Estimated by a model fitted to DFT

Crystal & Functional & Work per unit area to separate the interface into two free surfaces [J/m^2] \\
\hline
SnSe₂(0001) [P-3m1] grown on CaWO₄(101) [I4₁/a] & estimated r2SCAN+rVV10 & 0.33 \\
K(111) [Im-3m] grown on YCo₅(10-10) [P6/mmm] & estimated r2SCAN+rVV10 & 1.43 \\